Predictions of a model fitted to DFT for materials that may not exist

crystal, symmetry, functional, R at λ = 650 nm [%]
Co2 In5 Sr1, Immm, ML-r2SCAN, 55.6
Si3 Sr1 W5, Pmm2, ML-r2SCAN, 51.4
Au8 Ba1 Sn4, I4/mmm, ML-r2SCAN, 71.1
InPdO2, R-3m, ML-r2SCAN, 26.1
Ir1 Mg6 Zn1, I4/mmm, ML-r2SCAN, 70.2
In1 Rh14 Sb1, Fm-3m, ML-r2SCAN, 77.3
As1 C6 Nb8 Pt3 Sn2 U4, Cmmm, ML-r2SCAN, 53.6
Ag3 Al1 Ca6 Ga2 La2, P63/mmc, ML-r2SCAN, 60.8
Al6 Ir2 Sc1, P6/mmm, ML-r2SCAN, 50.8
Ba1 Si5, Immm, ML-r2SCAN, 46.6
Ag1 Au4 Cu2 Pd1, P4/mmm, ML-r2SCAN, 66.9
Au3 Mn2, P4/mmm, ML-r2SCAN, 60.7
Ag5 Pd1 Zn6, Immm, ML-r2SCAN, 93.0
Co2 Cu2 Fe1 Nb1 Ti6, Pnma, ML-r2SCAN, 55.5
Ag5 Al5 Sr2, Amm2, ML-r2SCAN, 57.9
LaMnSe2, I-4m2, ML-r2SCAN+rVV10, 23.6